Machine-learning estimates, not calculations

| formula | space group | system | functional | remark | result |
|---|---|---|---|---|---|
| polar orthorhombic HfO₂ | Pca2₁ | defect pair of a W substitutional on Hf and a Si substitutional on Hf | ML-predicted DFT-HSE06 | shallow levels aren't counted | trap level Et − Ev (3-/2-) 5.19 eV |
| 4H-SiC | - | defect pair of a F substitutional on C and an Al substitutional on Si | estimated DFT-HSE06 | shallow levels aren't counted | trap level Et − Ev (0/2+) 1.56 eV |
| α-quartz SiO₂ | P3₂21 | defect pair of an interstitial Li atom and an interstitial H atom | ML-predicted DFT-HSE06 | shallow levels aren't counted | trap level Et − Ev (0/2+) 3.59 eV |
| alpha-GaN | - | defect pair of an interstitial vanadium atom and a F substitutional on N | surrogate DFT-HSE06 | shallow levels aren't counted | trap level Et − Ev (2+/3+) 1.66 eV |